Crystal & Space group & Method & Elastic constant (C66) [GPa] \\
\hline
AlPd6La & Cmmm, orthorhombic & ML-r²SCAN & 47 \\